Estimated by a model fitted to DFT

Compound, Case, Functional, Result
cubic BN, C atom occupying a N site paired with P substituting for B, ML-estimated HSE06, neutral-state association energy 4.91 eV
α-GaN, one Cu atom in place of a host Ga atom immediately neighbouring the Ca-on-Ga substitution, ML-HSE06, binding energy (positive if they attract) (between neutral defects) 0.66 eV